Estimates, from a fitted model

Columns: ML-estimated highest optical phonon frequency [THz]; ML-estimated bulk modulus [GPa]; ML-estimated Debye temperature θ_D [K]
Ba2Cu2Ni0.25Zn0.75Se2O2: 13.3, 66, 240
Ho0.9Dy0.1AsO4: 26.8, 141, 430
Ba2CaO4: 18.6, 79, 320
LaCd2As2: 5.55, 59, 240
Ni0.8Ag0.2: 8.23, 158, 370
Sr(HO)2: 118, 31.8, 340
GeP2 [C2/m]: 13.2, 30.2, 310
Ca0.06Sr1.94MgTeO6: 23.8, 140, 510
MnH4In6Br2N2: 43.3, 36.9, 200
TcBiBrO3: 20.8, 57, 230
rubidium silver bismuth chloride (Rb2AgBiCl6): 8.28, 26.8, 160
K7MgIO8: 18.6, 46.5, 330
CaCe2TlBr9: 6.17, 21.7, 150
Gd2MgSnS6: 10.6, 73, 290
LiSiNS: 25.4, 78, 580
Sn7Br2F12: 13.4, 17.6, 150